A fitted model's guesses (not calculations):

At the ML-r²SCAN+rVV10 level, triclinic Cu$_4$Hg$_2$BAs$_3$S$_{10}$ in P$\bar{1}$, #2 shows a shear modulus of 23 GPa.
According to ML-r²SCAN+rVV10, hexagonal Na$_2$S$_2$ in P6$_3$/mmc, #194 (at 300 K) has an isotopically pure lattice thermal conductivity of 2.1 W/(m K).